Predictions of a model fitted to DFT for real and hypothetical materials (not first-principles results):

an ML model of a dielectric-dependent hybrid+SOC run on junction between KTaO₃ and PbSnO₃ grown on PbZr₀.₂₅Sn₀.₇₅O₃(001) (remark: this method failed a lab check) finished: band offset CBM(PbSnO₃) − CBM(KTaO₃) = -0.1 eV
ML-r²SCAN with HSE06 band edges run on AlGaAs₂ (110) contacted by Ti₂Ga₃ (remark: this method failed a lab check) finished: Schottky barrier Φ_n = 0.8 eV